Surrogate-model predictions

ML-predicted r2SCAN+rVV10 run on Im-3m Li(100) on P63/mmc Cr2AlC(0001) finished: W_sep = 2.19 J m-2
ML-predicted r2SCAN+rVV10 run on Fe4N (100) [Pm-3m]/Nb3Si (100) [P42/n] interface finished: W_sep = 4.69 J m-2
ML-predicted r2SCAN+rVV10 run on interface between Mg (0001) and cubic perovskite-type SrMoO3 (110) (remark: this method has passed no lab check, and failed one on pairs that react) finished: W_sep = 1.48 J m-2
ML-predicted r2SCAN+rVV10 run on Zr5Al3C (0001) [P63/mcm]/GeSb2Te4 (0001) [R-3m] interface (remark: this method failed a lab check: work of separation) finished: W_sep = 2.14 J m-2
ML-predicted r2SCAN+rVV10 run on Im-3m V(110) on Pm-3m AuZn(100) finished: W_sep = 3.56 J m-2
ML-predicted r2SCAN+rVV10 run on YSi (001) [Cmcm]/CaWO4 (101) [I41/a] interface (remark: this method failed a lab check: work of separation) finished: W_sep = 0.9 J m-2
ML-predicted r2SCAN+rVV10 run on P63/mmc Zr(0001) on Pm-3m ScRh3(111) finished: W_sep = 4.77 J m-2
ML-predicted r2SCAN+rVV10 run on ThRh3 (111) [Pm-3m]/Ta2AlC (0001) [P63/mmc] interface finished: W_sep = 4.91 J m-2